{"compound": "orthorhombic ReRuB4 (rhenium ruthenium boride)", "space_group": "Pmmn", "method": "ML-PBEsol", "room-temperature resistivity [micro-ohm cm]": 11.1}
{"compound": "orthorhombic In3 K1 Si1 Sn1", "space_group": "Cmcm", "method": "ML-r2SCAN", "B0 [GPa]": 34.0}